These calculated values have been blurred a little, so none is exact

Compound & Space group & System & Functional & Remark & Result \\
\hline
4H-SiC & P63mc & F on C's site next to vanadium (V, which isn't a vacancy) on Si's site & approximate HSE & - & (3+/2+) thermodynamic transition level below the conduction band edge 3.09 eV \\
zinc-blende gallium monoarsenide & - & (B_Ga–N_As) defect complex & approximate HSE & - & association energy (Fermi level at the valence band maximum, positive = bound) -0.73 eV \\
θ-Al2O3 & C2/m & Si on Al's site next to a vacancy of O & approximate HSE & - & (+/0) thermodynamic transition level above the valence band edge 5.34 eV \\
YF3 & Pnma & C migration by the interstitial mechanism, orthorhombic, charge +4 & approximate r²SCAN & - & energy barrier for migration along [0 1 0] 2.21 eV \\
alpha-quartz germanium oxide & - & (N_O–Si_Ge) defect complex & approximate HSE & - & association energy (neutral pair from neutral constituents, positive = bound) -0.18 eV \\
monoclinic gallia & - & (F_O–S_O) defect complex & approximate HSE & the host may rearrange around F_O–S_O(+5); F_O–S_O(+5) may not be converged & (5+/3+) thermodynamic transition level above the valence band edge 0.99 eV \\
boron nitride & P6_3/mmc, No. 194 & germanium interstitial migration, hexagonal, net charge 0, unpaired electrons: 2 & approximate r²SCAN & - & E_mig within the (0 0 1) plane 0.21 eV \\
β-trisilicon tetranitride & - & (C_Si–V_N) defect complex & approximate HSE & C_Si–v_N can rearrange into a lower defect & association energy ((C_Si–V_N) (q = -2) from C_Si (q = -1) + V_N (q = -1), positive = bound) 2.65 eV \\